Surrogate-model predictions for materials that may not exist (not first-principles results).

Q: What does ML-HSE give for RbSb4F13 (I4/m)?
A: The predicted energy band gap is 6.08 eV.

Q: What does ML-HSE give for BaTa5In2Si2W4 (P1)?
A: The predicted energy band gap is 0.00 eV.

Q: What does ML-HSE give for K3Ta3Si2O13 (P4bm)?
A: The predicted energy band gap is 4.74 eV.

Q: What does ML-HSE give for LiAgIn2Te4 (I-42m)?
A: The predicted energy band gap is 1.37 eV.

Task: estimate the ML-HSE result for K4Pu3Se10 (I4/mmm).
Answer: predicted energy band gap 0.00 eV

Q: What does ML-HSE give for COF2 (Cmcm)?
A: The predicted energy band gap is 8.75 eV.

Task: estimate the ML-HSE result for CsTlPd4Se18Cl10 (Pm).
Answer: predicted energy band gap 2.01 eV

Task: estimate the ML-HSE result for Tl4Zn2SiGeTe8 (C2/c).
Answer: predicted energy band gap 1.08 eV